## Fe<sub>2</sub>Se<sub>3</sub> [Pmmn, #59], temperature: 300 K
ML-r²SCAN+rVV10 results
κ<sub>lat</sub> without phonon-isotope scattering: 2.79 W/m-K

## C<sub>8</sub>H<sub>24</sub>MnS<sub>2</sub>Ga<sub>10</sub>Sn<sub>4</sub> [I-4, #82]
ML-r²SCAN+rVV10 results
hole effective mass m<sub>h</sub>*: 8.0 m₀

## CsZnAs [P6<sub>3</sub>/mmc, #194]
ML-r²SCAN and r²SCAN+rVV10 results
static ε<sub>r</sub>: 12.7

## SrTa2O6 [Pbam], Sr migration by the interstitial mechanism, charge: 2, path: the easiest
ML-r²SCAN on a learned potential's paths results
E<sub>mig</sub>: 3.37 eV

## Lu<sub>0.7</sub>Sc<sub>0.3</sub>O<sub>1.5</sub>/SiGe insulator-semiconductor interface
ML-r²SCAN with hybrid band edges results
remark: a learned potential made the glass; this method failed a lab check
band offset CBM(Lu<sub>0.7</sub>Sc<sub>0.3</sub>O<sub>1.5</sub>) − CBM(SiGe): 2.23 eV

## amorphous Ge19Se75S6
ML-r²SCAN with HSE06's shift results
remark: a learned potential made the glass; this method failed a lab check
estimated E<sub>Tauc</sub>: 1.75 eV

## Ba2MgUO6 [#225], (100) face
ML-RPBE results
nitrogen adsorption energy calculated with the RPBE functional: 2.41 eV

## TiAl<sub>3</sub>(001)/BeO(10-10) interface
ML-r²SCAN+rVV10 results
remark: this method failed a lab check
work of separation per unit area: 0.96 J m⁻²